Predictions of a model fitted to DFT for known or invented materials (not first-principles results)

We ran ML-DFT (r2SCAN) on Pd2B/InGaP2(110) and found that its interface energy is 0.4 J/m².
We ran ML-r2SCANh on BeSnP2 [Pm] and found that its electronic permittivity is 9.